Estimated by a model fitted to DFT

Task: estimate the ML-estimated HSE06 result for a complex of selenium at a silicon site and a cobalt atom at an interstitial site in silicon.
Answer: E_B (neutral) 0.63 eV

Q: What does ML-predicted HSE06 give for substitutional F on the S sublattice next to Y at a Mo site in bulk 2H-MoS2?
A: The E_B (neutral) is 2.14 eV.

Q: What does surrogate HSE06 give for the gallium vacancy beside iodine in place of one oxygen atom in β-Ga2O3?
A: The energy released by the reaction I_O(+1) + v_Ga(-1) → I_O–v_Ga(0) is 3.83 eV.

Q: What does ML-HSE06 give for one Na atom in place of a host Zn atom next to Na at a site normally held by Zn in zinc-blende ZnS?
A: The fixed-charge binding energy for Na_Zn(-1) + Na_Zn(-1) + h⁺ → Na_Zn–Na_Zn(-1) is -0.03 eV.

Q: What does ML-estimated HSE06 give for As on Sc's site next to interstitial Fe in cubic Sc2O3 [Ia-3]?
A: The fixed-charge binding energy (q = +3) is 0.03 eV.

Task: estimate the ML-HSE06 result for one N atom in place of a host O atom directly beside one Cl atom in an interstitial position in alpha-Al2O3 [R-3c].
Answer: binding energy in the neutral charge state 2.19 eV

Q: What does ML-predicted HSE06 give for a Hf atom occupying an Al site paired with a Cl interstitial in 2H-AlN?
A: The charge-conserving binding energy for Hf_Al(+1) + Cl_i(-1) → Hf_Al–Cl_i(0) is 1.33 eV.

Task: estimate the ML-estimated HSE06 result for the 1NN complex of Mn occupying one C site with the Cr interstitial in C [Fd-3m].
Answer: binding energy (positive if they attract) (between neutral defects) 3.5 eV

Task: estimate the estimated HSE06 result for a Fe atom at an interstitial site paired with a Si_i interstitial in zircon-type HfSiO4.
Answer: binding energy (positive if they attract) (between neutral defects) 1.31 eV

Q: What does ML-HSE06 give for Pt on Si's site next to interstitial F in 4H-SiC?
A: The energy released by the reaction Pt_Si(0) + F_i(+1) → Pt_Si–F_i(+1) is 1.06 eV.

Task: estimate the ML-estimated HSE06 result for the Re_Ga-F_i pair in InGaZnO4 [P2/m] (an ordered alloy).
Answer: fixed-charge binding energy for Re_Ga(+3) + F_i(-1) → Re_Ga–F_i(+2) 1.26 eV

Task: estimate the ML-estimated HSE06 result for Al on Ga's site next to Si on Ga's site in cubic GaAs.
Answer: binding energy when E_F lies at the conduction band's bottom -0.02 eV

Q: What does ML-estimated HSE06 give for Cl substituting for As in the first coordination shell of the Be_B substitutional defect in zinc-blende BAs?
A: The binding energy for E_F pinned at mid-gap is 1.58 eV.

Task: estimate the ML-predicted HSE06 result for silicon in place of one oxygen atom paired with interstitial beryllium in wurtzite ZnO.
Answer: binding energy of the neutral pair 0.47 eV

Task: estimate the surrogate HSE06 result for Te on the N site beside substitutional B on the Si sublattice in Si2N2O [Cmc21].
Answer: equilibrium binding energy at mid-gap 1.96 eV

Q: What does estimated HSE06 give for La on Hf's site next to interstitial Cu in ferroelectric orthorhombic HfO2?
A: The binding energy (positive if they attract) (between neutral defects) is 4.8 eV.

Q: What does estimated HSE06 give for C on O's site next to Sn on Ge's site in α-quartz GeO2 [P3121]?
A: The binding energy (positive if they attract) (C_O(-2) + Sn_Ge(0) → C_O–Sn_Ge(-2)) is 0.52 eV.

Q: What does ML-HSE06 give for C on O's site next to interstitial N in α-quartz SiO2?
A: The binding energy at E_F = the conduction band's bottom is -0.86 eV.

Task: estimate the surrogate HSE06 result for K at an interstitial site directly beside Mg on the Ga sublattice in wurtzite GaN.
Answer: binding energy (positive if they attract) (Mg_Ga(-1) + K_i(+1) → Mg_Ga–K_i(0)) 0.67 eV

Q: What does ML-HSE06 give for La substituting for Zr and a single Cu interstitial on neighbouring sites in Hf0.5Zr0.5O2 in hafnia's polar orthorhombic form, with Hf and Zr in alternate (001) planes?
A: The binding energy (positive if they attract) (Fermi level at mid-gap) is 0.33 eV.

Q: What does ML-HSE06 give for the Nb_In-Si_In complex in zinc-blende InP?
A: The reaction energy gain for Nb_In(0) + Si_In(+1) → Nb_In–Si_In(+1) is 0.06 eV.

Q: What does estimated HSE06 give for the Li_Be-N_O pair in α-BeO?
A: The neutral complex dissociation energy is 1.74 eV.

Task: estimate the ML-estimated HSE06 result for a complex of Sb replacing a Si atom and a F_i interstitial in zinc-blende SiGe (an ordered alloy).
Answer: binding energy evaluated at mid-gap 0.41 eV

Q: What does surrogate HSE06 give for O on Zr's site next to Y on Zr's site in monoclinic ZrO2?
A: The binding energy with the Fermi level at the host's own trapped hole's level is 0.53 eV.

Q: What does estimated HSE06 give for the Ga_Zn-F_i complex in zinc-blende ZnTe?
A: The binding energy of the neutral pair is 2.57 eV.

Q: What does ML-estimated HSE06 give for the first-neighbour pair formed by the Cu_i defect and the Hf-on-In substitution in bixbyite In2O3?
A: The pair binding energy (Hf_In(+1) + Cu_i(+1) → Hf_In–Cu_i(+2)) is -0.25 eV.

Task: estimate the surrogate HSE06 result for an aluminum atom occupying a silicon site paired with arsenic substituting for nitrogen in beta-Si3N4.
Answer: binding energy (positive if they attract) (between neutral defects) 1.3 eV

Task: estimate the estimated HSE06 result for a complex of Ti in place of one La atom and an Al atom at an interstitial site in rhombohedral LaAlO3 [R-3c].
Answer: binding energy of the pair in charge state +4 0.76 eV

Task: estimate the ML-predicted HSE06 result for Ta on Ga's site next to Ti on Ga's site in In0.5Ga0.5As, with In and Ga in alternate (001) planes (the real alloy is mostly random).
Answer: neutral complex dissociation energy 0.1 eV

Q: What does surrogate HSE06 give for Al on Ti's site next to Cl on O's site in anatase TiO2?
A: The binding energy for Al_Ti(-1) + Cl_O(+7) → Al_Ti–Cl_O(+6) is 1.59 eV.

Q: What does ML-predicted HSE06 give for the Ta-on-Sn substitution adjacent to one Sr atom in place of a host Sn atom in rutile SnO2?
A: The pair binding energy (Sr_Sn(-1) + Ta_Sn(+1) → Sr_Sn–Ta_Sn(0)) is 0.97 eV.

Q: What does ML-HSE06 give for Si on Al's site next to Sr on Al's site in zinc-blende AlAs?
A: The association energy for Si_Al(+1) + Sr_Al(-1) → Si_Al–Sr_Al(0) is 0.52 eV.